Estimates for ideal, clean interfaces

cubic ScPt(110)/cubic Ta(100) | ML-estimated r2SCAN+rVV10 | work of interfacial separation: 3.31 J/m^2
hexagonal NbAu2(10-10)/hexagonal LaGa2(0001) | ML-estimated r2SCAN+rVV10 | work of interfacial separation: 3.49 J/m^2